| formula | symmetry | case | method | remark | result |
|---|---|---|---|---|---|
| TaN2O6(100) | P4_2nm | from the bulk band edges | ML-r2SCAN+U | - | VBM depth below vacuum 7.84 eV |
| amorphous Fe66Ca34 oxide | - | - | ML-r2SCAN with HSE06's shift | a learned potential made the glass; this method failed a lab check | predicted Tauc optical gap 4.10 eV |
| K2SbCl3F2 | P2_12_12_1 | - | ML-DFT (r2SCAN) | - | conduction-band effective mass 2.34 m₀ |
| amorphous Al52Co23Si14Ti11 oxide | - | - | ML-r2SCAN+rVV10 | a learned potential made the glass | Young's modulus E 124 GPa |
| TiSb2 on ZnO(000-1) | - | - | ML-r2SCAN with HSE06 band edges | this method failed a lab check | Schottky barrier to the conduction band 0.24 eV |
| Ta3Re on amorphous HfO2 with 7 O/nm² between them | - | - | ML-DFT (r2SCAN) | a learned potential made the glass | rigid work of separation 3.28 J m⁻² |
| CoAs(11-1) | P2_1/c | - | ML-DFT (r2SCAN) | - | electron work function 4.98 eV |
| Be2Ge2AsP3 | C2 | P vacancy defect | ML-DD-RSH-CAM | further charges may be stable | (0/1-) acceptor level above the valence band 1.01 eV |
| Tl2GeSbF9 | P1 | - | ML-hybrid DFT (HSE06) | - | predicted band-gap energy 5.43 eV |
| ZrW2O8(221) | P2_13 | from the bulk band edges | ML-hybrid DFT (HSE06) | - | VBM depth below vacuum 10.01 eV |
| Pb(001) on Ta-ended TaN(0001) (ε-TaN structure) | - | - | ML-r2SCAN+rVV10 | this method failed a lab check | ideal work of separation 2.95 J m⁻² |
| ScPd3/ZnTe(110) | - | - | ML-r2SCAN with HSE06 band edges | this method failed a lab check | Schottky barrier to the conduction band 0.98 eV |
| ZnxCd1−xSe (x = 0.375)/Zn0.3125Mg0.6875S0.875Te0.125 heterostructure on a (110) MgS substrate | - | - | ML-HSE06 + spin-orbit coupling | this method failed a lab check | conduction band offset of Zn0.3125Mg0.6875S0.875Te0.125 with respect to Zn0.375Cd0.625Se 0.85 eV |
| Rb10La2Er2Hg3O14 | Cc | - | ML-hybrid DFT (HSE06) | - | high-frequency relative permittivity 3.20 |
| Ti | P63/mmc | dilute Ga solute | ML-DFT (r2SCAN) | - | heat of solution with respect to the pure elemental solute -1.15 eV |
| Co3NiPt4 | I4/mmm | - | ML-DFT (r2SCAN) | - | enthalpy of formation -0.13 eV atom⁻¹ |
| KRbGdTaO5 | P4/nmm | neutral O vacancy defect, O-rich | ML-DFT (r2SCAN) | - | formation energy 6.18 eV |
| Sn3O4 | Pbam | (110) surface, from the bulk band edges | ML-hybrid DFT (HSE06) | - | VBM depth below vacuum 5.23 eV |
| a-GaYO3/GaN stack | - | - | ML-r2SCAN with hybrid band edges | a learned potential made the glass; this method failed a lab check | conduction band offset of GaYO3 with respect to GaN 0.98 eV |
| In2FeP2S7 | P-421m | neutral Fe vacancy, Fe-rich | ML-r2SCAN+U | - | formation energy 1.46 eV |
| a-Lu0.7Y0.3O1.5/InAlAs2 stack | - | - | ML-r2SCAN with hybrid band edges | a learned potential made the glass; this method failed a lab check | conduction band offset of Lu0.7Y0.3O1.5 with respect to InAlAs2 1.65 eV |
| BiLa on amorphous HfO2 | - | - | ML-DFT (r2SCAN) | a learned potential made the glass | rigid work of separation 2.08 J m⁻² |
| BiGaO3/PbTiO3 heterostructure on a (001) PrScO3 substrate | - | - | an ML model of a dielectric-dependent hybrid + spin-orbit coupling | this method failed a lab check | conduction band offset of PbTiO3 with respect to BiGaO3 -0.37 eV |
| TaReNiB2 | Imm2 | - | ML-DFT (r2SCAN) | - | bulk modulus B 325 GPa |